# Machine-learning estimates for possibly hypothetical materials (not calculations)

Nb₅Sn₃ [I4/mcm]; ML-r2SCAN; predicted band gap: 0.00 eV
Mg₄As₂O [Fd3̄m]; ML-HSEsol (remark: without LO-TO splitting); highest zone-center phonon frequency: 478 cm⁻¹
crystalline IrW in contact with HfO₂; ML-r2SCAN (remark: a learned potential made the glass); unrelaxed work of separation: 2.91 J/m²
Rb₃La₂AuS₄ [C2/c]; ML-r2SCAN; static dielectric constant: 11.8
LaCr₃BiO₁₂ [C2]; ML-r2SCAN; shear modulus: 18.7 GPa
R-3m KLaS2(0001) on Fd-3m Si(111), fit 4; ML-r2SCAN+rVV10 with HSE06 band edges; valence offset (film less substrate): 0.03 eV
Y₁₂Fe₆Al(100) surface [Im3̄]; ML-r2SCAN; work function: 3.00 eV
CaCuZnAu₂ [I4̄m2]; ML-r2SCAN; plasma frequency: 6.00 eV
Zn (101̄0) contact to PtS₂ monolayer; ML-r2SCAN+rVV10 with HSE06 band edges (remark: this method failed a lab check); electron barrier: 0.78 eV
Sn (100)–BaO (001) interface; ML-r2SCAN+rVV10 (remark: this method failed a lab check); work of separation: 0.72 J/m²
CoInZrS₃(102̄) surface [P2₁/m], from the bulk band edges; ML-HSE06; ionization potential: 5.20 eV
Mn in Mo at 850 K; ML-r2SCAN; free energy of segregation to grain boundaries: -0.37 eV
amorphous SiO₂/HfO₂ with a mixed-oxide dipole layer (50% Ba, 50% Ti); ML-r2SCAN (remark: a learned potential made the glass; this method failed a lab check; the HfO2 is largely crystalline); threshold shift: -0.776 V
K₂Al₅Ag₂F₁₉ [Cmcm]; ML-PBE0; predicted band gap: 6.22 eV
CuCo₄Pd₂Te₁₂(110) surface [C2]; ML-RPBE; adsorption energy of H by RPBE: 0.16 eV
Ti₃IrO(001) surface [Pnma]; ML-r2SCAN; surface energy: 2.15 J/m²